cubic titanium carbide (100)/tetragonal tantalum phosphide (001)
functional: ML-r2SCAN+rVV10
remark: this method failed a lab check
work of separation: 3.88 J/m²

Bi2O2Te (P3121), (10-10) surface, from the bulk band edges
functional: ML-r²SCAN
ionization energy: 4.70 eV

tetragonal InCo9Ca2 (P4/mmm, no. 123)
functional: ML-r²SCAN
energy of formation: 0.12 eV/atom

cubic RhSrCuH6 (F-43m, no. 216)
functional: ML-r²SCAN
mean electron mass: 0.53 m_e